Estimates from a network trained on simulations for materials that may not exist.

According to ML-r2SCAN+rVV10, a La$_{10}$Si$_8$O$_3$(10$\bar{1}$0)/Si$_2$N$_2$O(110) junction has an interface dipole of -1.8 eV.

At the ML-r2SCAN+rVV10 level, Fm-3m NaBr(100) on R-3m RbLuSe2(0001), fit 2 shows an interface dipole of 0.4 eV.

At the ML-r2SCAN+rVV10 level, a HfGe$_2$(001)/InGaP$_2$(100) [zincblende (110)] junction shows an interface dipole of -0.3 eV.

According to ML-r2SCAN+rVV10, a cubic La(111)/V$_2$O$_5$(001) junction has an interface dipole of -3.6 eV.

At the ML-r2SCAN+rVV10 level, a SrRuO$_3$(010)/Bi$_2$TeO$_6$(010) junction shows an interface dipole of -0.9 eV.

At the ML-r2SCAN+rVV10 level, R-3m Ca2PI(0001) on Pmc21 InGaN2(100) [wurtzite (11-20)] shows an interface dipole of -0.5 eV.

At the ML-r2SCAN+rVV10 level, P63/mmc LiNbO2(0001) on Pnma SrCO3(101) shows an interface dipole of -0.5 eV.

At the ML-r2SCAN+rVV10 level, a CoGe(100)/Ba$_3$Nb$_2$O$_8$(01$\bar{1}$5) junction shows an interface dipole of 1.3 eV.

At the ML-r2SCAN+rVV10 level, a SmSI(0001)/As$_2$Te$_3$(201) junction shows an interface dipole of -0.1 eV.

According to ML-r2SCAN+rVV10, a tetragonal MoO$_2$(001)/BaMg$_2$Sb$_2$(0001) junction has an interface dipole of 0.2 eV.

At the ML-r2SCAN+rVV10 level, P43212 ZnP2(001) on P-3m1 SrZn2P2(0001) shows an interface dipole of -0.2 eV.

According to ML-r2SCAN+rVV10, a ZnIn$_2$Se$_4$(100)/Si(110) junction, coincidence cell 2 has an interface dipole of 0.6 eV.

According to ML-r2SCAN+rVV10, R-3m CdCN2(01-12) on Pmn21 Cu2ZnSiS4(110) has an interface dipole of -0.7 eV.

At the ML-r2SCAN+rVV10 level, a FeCo(110)/LaLuO$_3$(001) junction, coincidence cell 2 shows an interface dipole of 2.4 eV.

According to ML-r2SCAN+rVV10, a SrWO$_4$(001)/AlInP$_2$(112) [zincblende (110)] junction has an interface dipole of -1.3 eV.

At the ML-r2SCAN+rVV10 level, a ZnWO$_4$(010)/hexagonal MoS$_2$(0001) junction shows an interface dipole of 0.2 eV.

According to ML-r2SCAN+rVV10, P21/m TiS3(001) on Fm-3m K2O(111) has an interface dipole of 3.1 eV.

According to ML-r2SCAN+rVV10, I-42d MgGeAs2(100) on F-43m CdS(110) has an interface dipole of -0.3 eV.

At the ML-r2SCAN+rVV10 level, Fm-3m Ar(100) on I-42m Cu2WSe4(001) shows an interface dipole of 0.0 eV.

At the ML-r2SCAN+rVV10 level, an Ir(110)/rhombohedral LaAlO$_3$(01$\bar{1}$2) junction shows an interface dipole of 2.4 eV.

According to ML-r2SCAN+rVV10, a RuAl(111)/Ca$_3$BiN(110) junction has an interface dipole of 2.7 eV.

According to ML-r2SCAN+rVV10, a Ta$_2$N(10$\bar{1}$0)/Li$_3$As(0001) junction has an interface dipole of 2.1 eV.

At the ML-r2SCAN+rVV10 level, Fm-3m CaTe(100) on Pm-3m SrTiO3(110) shows an interface dipole of 0.3 eV.

At the ML-r2SCAN+rVV10 level, Pmmn TaNi3(001) on Fd-3m Si(111), fit 2 shows an interface dipole of 0.1 eV.